| formula | method | result |
|---|---|---|
| Cs2S3(010) with a LiI(110) overlayer, coincidence cell 2 | ML-r2SCAN+rVV10 with HSE06 band edges | valence band discontinuity ΔE_v (positive if higher in LiI) -1.48 eV |
| Pnma LaGaO3(100) on Pnma LaCrO3(001), fit 2 | ML-r2SCAN+rVV10 with HSE06 band edges | valence band discontinuity ΔE_v (positive if higher in LaGaO3) -1.10 eV |